According to ML-DFT-HSE06, Er2O2CN2 (#164) (remark: 4f levels left out) has a predicted energy gap of 5.32 eV.
At the ML-r2SCAN+rVV10 level, La13Sb3Se6S7 (#6) shows a shear modulus G of 34.9 GPa.
At the ML-r2SCAN+rVV10 with HSE06 band edges level, Cl on Se's site in W7MoSe16 (P-6m2) (remark: further charges may be stable) shows a (0/+) charge transition level above the VBM of 0.96 eV.
At the ML-DFT-r2SCAN level, the (201) face of Ti-Nb-Sn compound Ti2NbSn (#131) shows an electron work function of 3.90 eV.
At the ML model of the study of a defect (r2SCAN, against HSE06's band edges) level, the aluminum interstitial (Al(i)) in yttrium iridium oxide (Y3IrO6) (#148) (remark: further charges may be stable) shows a defect formation energy at mid-gap under the most favorable growth conditions of 5.07 eV.
According to ML-DFT-r2SCAN, the InGaAs2(110)/PtTe interface has a specific interfacial energy of 0.45 J/m^2.
At the ML-DFT-r2SCAN level, IrSc2SB (#123) shows a predicted energy gap of 0.00 eV.
According to ML-DFT-r2SCAN, tantalum silicide (Ta11Si8) (#62) has a bulk resistivity at room temperature of 108 μΩ-cm.
At the ML-DFT-r2SCAN level, Ni6AuZnN2 (Fm-3m) shows a predicted energy gap of 0.00 eV.
At the ML-r2SCAN+rVV10 level, BPH glass (atomic ratio B:P:H = 10:52:38, ρ = 1.626 g/cm³) (remark: a learned potential made the glass) shows a formation energy of 0.04 eV per atom.
At the ML-r2SCANh level, NdSbS4 (#14) shows a static dielectric constant ε0 of 17.2.
According to ML-r2SCAN+rVV10 with HSE06 band edges, Li3Sb(110) covered by PdCoO2(01-12) (remark: this method failed a lab check) has an n-type Schottky barrier height of 0.78 eV.
According to an ML model of the study of adsorption in HSE06 (starting from r2SCAN's structures), the (110) surface of AlCu2Si (Fm-3m) has an energy of adsorption of CO from the Heyd–Scuseria–Ernzerhof (HSE06) functional of -0.57 eV.
According to ML-DFT-r2SCAN, amorphous As73La27 oxide (remark: a learned potential made the glass) has a predicted energy gap including band tails of 3.55 eV.
According to ML-r2SCAN with hybrid band edges, GaN with an amorphous Sr0.9Hf0.1O1.1 overlayer (remark: a learned potential made the glass; this method failed a lab check) has a conduction band offset (CBO, Sr0.9Hf0.1O1.1 relative to GaN) of 1.20 eV.
According to ML-r2SCAN+rVV10, W(110) on HfN(001) (rock salt structure) (remark: this method failed a lab check) has a separation work of 3.76 J/m^2.
At the ML-r2SCAN+rVV10 level, P63/mmc InGaO3(0001) on Fd-3m Ag2MoO4(110) (remark: this method failed a lab check) shows an ideal work of separation (W_sep) of 1.19 J/m^2.
At the ML-DFT-r2SCAN level, Y3Pd4Zn4 (Immm) shows a shear modulus G of 22.4 GPa.
At the ML model of a dielectric-dependent hybrid + spin-orbit coupling level, LaScO3/Ba0.5Sr0.5Ti0.25Ge0.75O3 on Ba0.5Pb0.5TiO3(001) (remark: this method failed a lab check) shows a valence band offset ΔEv (positive if lower in Ba0.5Sr0.5Ti0.25Ge0.75O3) of -0.10 eV.
According to ML-DFT-r2SCAN, ordered BeTe0.125S0.875 (#115) has a shear modulus G of 64 GPa.
At the ML-r2SCAN+rVV10 level, Li2CdSnBr6 (R3) shows an electron effective mass m* of 0.78 m0.
At the ML-r2SCAN+rVV10 level, zirconium thulium hydride (ZrTm2H6) (#71) shows a compression modulus of 107 GPa.
At the ML-DFT-r2SCAN level, the (001) face of Sc-Mg-In compound ScMg3In4 (#139) shows a surface formation energy of 0.75 J/m^2.
According to ML-r2SCAN with HSE06 band edges, the AlGaN2(0001)/LaGe interface (remark: this method failed a lab check) has an n-type Schottky barrier height of 0.85 eV.